Estimates, from a fitted model

Panel (b): Ba2AlLuO5, room-temperature ML-estimated volume per atom 16.0 Å³.